Estimates for ideal, clean interfaces

Q: What does ML-estimated r2SCAN+rVV10 give for the orthorhombic YGe (010)/orthorhombic Pb2OClF (111) interface (remark: this method failed a lab check: work of separation)?
A: The work of interfacial separation is 1.59 J m-2.

Q: What does ML-estimated r2SCAN+rVV10 give for the orthorhombic SrSn (111)/body-centered cubic W (110) interface?
A: The work of interfacial separation is 2.43 J m-2.

Q: What does ML-estimated r2SCAN+rVV10 give for the CsCl-type YbPd (110)/cubic Lu2Ti2O7 (110) interface (remark: this method failed a lab check: work of separation)?
A: The work of interfacial separation is 1.53 J m-2.

Q: What does ML-estimated r2SCAN+rVV10 give for the cubic LaPb3 (110)/cubic OsSi (110) interface (remark: this method failed a lab check: work of separation)?
A: The work of interfacial separation is 2.74 J m-2.

Q: What does ML-estimated r2SCAN+rVV10 give for the tetragonal SrGa4 (112)/orthorhombic TcP3 (100) interface (remark: this method failed a lab check: work of separation)?
A: The work of interfacial separation is 1.48 J m-2.

Q: What does ML-estimated r2SCAN+rVV10 give for the CsCl-type VTc (110)/B2 SmRh (110) interface?
A: The work of interfacial separation is 3.63 J m-2.

Task: estimate the ML-estimated r2SCAN+rVV10 result for the hexagonal TaB2 (10-11)/tetragonal ZnF2 (100) interface (remark: this method failed a lab check: work of separation).
Answer: work of interfacial separation 0.76 J m-2

Q: What does ML-estimated r2SCAN+rVV10 give for the monoclinic LaTaO4 (100)/tetragonal AlInP2 (100) [zincblende (110)] interface?
A: The work of interfacial separation is 1.33 J m-2.